| crystal | space group | case | functional | remark | result |
|---|---|---|---|---|---|
| C | P6₃/mmc | dilute substitutional Ge impurity (GeC) | ML-r²SCAN+rVV10 | - | solution enthalpy referenced to the pure solute element 3.89 eV |
| Ga2O3 | C2/m | Ir on Ga's site | an ML model of the study of a defect (r²SCAN, against HSE06's band edges) | further charges may be stable | E_f(defect) at EF = (EV + EC)/2 for the most favorable chemical potentials 0.62 eV |
| Ni₂FeTe₃ | P6₃/mmc | (101̄3) face | ML-r²SCAN+rVV10 | - | surface energy σ 0.50 J/m² |
| Zn3Si3Ge2N4 | P63/mmc | - | ML-r²SCAN | - | free-carrier plasma frequency 2.85 eV |
| TaB₂/AlN(0001̄) metal-semiconductor junction | - | - | ML-r²SCAN with HSE06 band edges | this method failed a lab check | n-type barrier height 2.46 eV |
| amorphous Mg44Si36Ta20 oxide | - | - | ML-r²SCAN | a learned potential made the glass | ΔE_form -2.94 eV per atom |
| HfSbS | I422 | (001) face | ML-r²SCAN+rVV10 | - | surface energy σ 0.65 J/m² |
| PH₄In₄IBr₄ | Cm | - | ML-r²SCAN | - | r2SCAN electronic dielectric constant 5.76 |
| Zr₁₁Ta₉RhN₄ | P4/mmm | (201) face | ML-r²SCAN | - | ΔE_H* (r2SCAN) -1.28 eV |
| La₃Pd₄Al₂ | C2/m | - | ML-r²SCAN | - | predicted band gap 0.00 eV |
| Cd₂Si₃GeAs₅P | C2 | - | ML-r²SCAN | - | rigidity modulus 37.2 GPa |
| Lu₆UO₁₂ | R3̄ | (101̄0) face | ML-r²SCAN | - | surface energy σ 1.39 J/m² |
| Na₆Pb₃P₄S₁₆ | R3m | - | ML-r²SCANh | without LO-TO splitting | highest Γ-point phonon frequency 577 1/cm |
| amorphous Ta59Zn41 oxide | - | - | ML-r²SCAN with HSE06's shift | a learned potential made the glass; this method failed a lab check | predicted E_Tauc 4.69 eV |
| non-crystalline MgO-SiO₂-Nb₂O₅ (molar ratio 66.7:25.8:7.5) | - | - | an ML model of a learned potential | - | dens. 3.36 g/cm³ |
| NaSr₃Nb₅SiO₁₃ | P1̄ | T = 300 K | ML-r²SCAN | - | isotopically pure κph 5.9 W/m·K |